Approximate values from a learned model for possibly hypothetical materials (not simulated directly)

We ran ML-r2SCAN meta-GGA on Be4CrMo [P-3m1, no. 164] and found that its transverse sound velocity is 5.60 km/s. When Zn3Mg9La [C2/m, no. 12] is calculated with ML-r2SCAN meta-GGA, the transverse sound velocity is 3.32 km/s.